Crystal	Method	Remark	Work of separation [J/m²]
Bi₄Se₃(0001) grown on BaNb₇O₉(001), coincidence cell 2	ML-r2SCAN+rVV10	this method failed a lab check	0.79
LaOF(101) grown on PbSb₂O₆(112̄0)	ML-r2SCAN+rVV10	this method failed a lab check	1.39
Pd₅B₂(100) grown on trigonal SiO₂(101̄1), coincidence cell 4	ML-r2SCAN+rVV10	this method failed a lab check	2.02
P4/mmm BaNb7O9(001) on R-3m RbTmO2(0001)	ML-r2SCAN+rVV10	this method failed a lab check	0.35
Sr₂In₂O₅(100) grown on CuGaS₂(110)	ML-r2SCAN+rVV10	this method failed a lab check	1.56
Zr₂Ni(110) grown on V(100), coincidence cell 3	ML-r2SCAN+rVV10	this method failed a lab check	4.30
Sb₂TeSe₂(0001) grown on BaAg₂(011)	ML-r2SCAN+rVV10	this method failed a lab check	0.94
VN(100) grown on Sr₂NI(101̄4)	ML-r2SCAN+rVV10	this method failed a lab check	0.91
P63/mmc Zn(0001) on P63/mmc MoTe2(0001), fit 2	ML-r2SCAN+rVV10	this method failed a lab check	0.45
Fm-3m Cu(100) on Fm-3m TiN(100)	ML-r2SCAN+rVV10	this method failed a lab check	1.80
NaI(100) grown on hexagonal MoTe₂(0001)	ML-r2SCAN+rVV10	this method failed a lab check	0.24
P4/mbm Nb3B2(110) on Fm-3m Cu(100), fit 4	ML-r2SCAN+rVV10	this method failed a lab check	3.96
LuMg(100) grown on hexagonal GaN(101̄0), coincidence cell 2	ML-r2SCAN+rVV10	this method failed a lab check	3.15
Au(111) grown on YPtSb(110), coincidence cell 2	ML-r2SCAN+rVV10	this method failed a lab check	2.07
Pt(100) grown on Ti₅Si₃(101̄0)	ML-r2SCAN+rVV10	this method failed a lab check	6.24
Ni₃Sn₄(100) grown on hexagonal NbN(101̄1)	ML-r2SCAN+rVV10	this method failed a lab check	3.50